Within ML-r²SCAN+rVV10, NaCuAsO4 (P21/c) is found to have an effective mass of electrons of 18.0 m_e. A single In ↔ Fe site swap in InFeMn₂C (P4/mmm) (charge: 0) was studied in ML-r2SCAN meta-GGA, where its formation energy of a close antisite pair equals 2.35 eV. Ba8Ag2As (P42/nmc) was studied in ML-HSE06 hybrid DFT, where its estimated VBM–CBM gap equals 0.00 eV. Within ML-r2SCAN meta-GGA, a HfMo$_2$ contact to ZnS(110) is found to have an interfacial energy of 0.36 J m-2. The (11-1) surface of Ba2FeScO5 (P21/m) was studied in ML-r²SCAN+U, where its specific surface energy equals 0.91 J m-2. Y$_3$O$_4$Cl (Pnna) was studied in ML-r2SCAN meta-GGA, where its effective mass of electrons equals 0.63 m_e. CaZnSn$_2$ intermetallic (P6$_3$/mmc) was studied in ML-r2SCAN meta-GGA, where its modulus of rigidity equals 20.2 GPa. Within ML-RPBE, the (112) surface of HfTa6Mn8NbAl8 (P4/mmm) is found to have a RPBE adsorption energy of CO of -2.13 eV. The (010) face of Pt$_3$MnFe$_2$ intermetallic (Cmcm) was studied in ML-RPBE, where its energy of hydrogen adsorption with the revised Perdew–Burke–Ernzerhof (RPBE) functional equals -0.26 eV. Within ML-r2SCAN meta-GGA, HfNi9Al2 (P4/mmm) is found to have a modulus of rigidity of 98 GPa. Within ML-r²SCAN+rVV10, amorphous As27Si17Sb15Te41 (remark: a learned potential made the glass) is found to have a density of 5.00 g/cm^3. The (001) face of strontium magnesium zinc oxide SrMgZn$_6$O$_8$ (Cm) (from the bulk band edges) was studied in ML-HSE06 hybrid DFT, where its E$_{vac}$ − E$_{VBM}$ equals 5.43 eV. Within ML-r²SCAN+rVV10 with HSE06 band edges, Al$_4$CO$_4$(010) covered by SnO$_2$(100) is found to have a barrier height for holes going from the film to the substrate of -0.84 eV. the rubidium molybdenum nitride Rb$_3$MoN$_3$ (Cmcm) was studied in ML-r2SCAN meta-GGA, where its effective mass of electrons equals 0.71 m_e. Zr5Y3Te (Cmcm) was studied in ML-r2SCAN meta-GGA, where its compression modulus equals 69 GPa. Within ML-r2SCAN meta-GGA, KBSeS (I212121) is found to have a direction-averaged coefficient of linear thermal expansion (CLTE) at 300 K of 22.7 10⁻⁶/K. Within ML-r²SCAN+rVV10, the Os(0001)/SrF$_2$(111) (fluorite type) interface (remark: this method failed a lab check) is found to have an interfacial work of separation of 0.55 J m-2. Pnma ScAlO3(110) on P42/nmc ZrO2(100), fit 2 was studied in ML-r²SCAN+rVV10 with HSE06 band edges, where its barrier height for holes going from the film to the substrate equals -0.06 eV. Within ML-r2SCAN meta-GGA, KMnTl$_3$Cu$_4$F$_{15}$ (P31m) is found to have an estimated VBM–CBM gap of 0.07 eV. Within ML-r²SCAN+rVV10, the (101) face of barium scandium selenide BaSc$_2$Se$_4$ (Pmmn) is found to have an E$_{vac}$ − E$_{VBM}$ of 5.46 eV. Se vacancy in Au4SeS5 (C2/m) was studied in ML-DD-RSH-CAM (remark: further charges may be stable), where its (+/0) donor level above the valence band equals 0.33 eV. Sr and Ga on each other's sites in SrGa$_2$GeSiO$_8$ (C2/c) (charge: 0) was studied in ML-r2SCAN meta-GGA, where its formation energy of a close antisite pair equals 3.50 eV. Within ML-r²SCAN+rVV10 with HSE06 band edges, Nb on the Mo site in Mo$_2$Se$_3$S (P3m1) (remark: further charges may be stable) is found to have a (0/-) acceptor level above the valence band of 0.07 eV. Within ML-r²SCAN+rVV10, the ML WSSe (S side down)/Al(100) interface is found to have a work of separation without relaxation of 0.39 J m-2. Within ML-r²SCAN+rVV10, the cesium actinium sulfide CsAcS$_2$ (R-3m) is found to have an effective mass of a hole (m*$_h$) of 1.64 m_e. Na2O3 (Fdd2) was studied in ML-r2SCAN meta-GGA, where its isotopically pure average lattice thermal conductivity at 300 K (r2SCAN, BTE) equals 2.58 W/(m K). Ba5V3O12F (P63/m) (at 300 K) was studied in ML-r2SCAN meta-GGA, where its k$_L$ (no isotope scattering) equals 1.19 W/(m K). Within ML-r²SCAN+rVV10, monolayer α-In2Se3 (tetrahedral In down) on Rh(100) is found to have a work of separation without relaxation of 3.16 J m-2. a crystalline HfNbN$_2$ electrode on amorphous ZrO$_2$ was studied in ML-r2SCAN meta-GGA (remark: a learned potential made the glass), where its ideal work of separation with unrelaxed surfaces equals 1.81 J m-2. Within ML-RPBE, the (0001) face of MnSn intermetallic (P6/mmm) is found to have an energy of hydrogen adsorption with the revised Perdew–Burke–Ernzerhof (RPBE) functional of -0.66 eV. Within ML-r2SCAN meta-GGA, the (001) surface of Co3Sc (I4/mmm) is found to have a specific surface energy of 2.00 J m-2. The (102) surface of BaBi3O4SeBr (P4/nmm) was studied in ML-r2SCAN meta-GGA, where its E$_{vac}$ − E$_{VBM}$ equals 4.58 eV.